These calculated values have been blurred a little, so none is exact

baddeleyite-type hafnia, silicon–fluorine defect pair (Si_Hf–F_i) / approximate hybrid DFT (HSE06) (remark: the host may rearrange around Si_Hf–F_i(0); Si_Hf–F_i can rearrange into a lower defect; the host may rearrange around F_i(0); F_i can rearrange into a lower defect) / binding energy (positive if they attract) (between neutral defects): 1.04 eV
GaN (gallium nitride) in P63mc, hexagonal, copper diffusing interstitially, wurtzite, q=+1 / approximate DFT (r2SCAN) / migration barrier (within the (0 0 1) plane): 0.87 eV
SiC (silicon carbide) in P63mc, hexagonal, titanium diffusing interstitially, 4H, q=+2, unpaired electrons: 2 / approximate hybrid DFT (HSE06) / migration barrier (within the (0 0 1) plane): 3.13 eV
c-silicon, lithium–oxygen defect pair (Li_i–O_i) / approximate hybrid DFT (HSE06) / binding energy (positive if they attract) (between neutral defects): 0.35 eV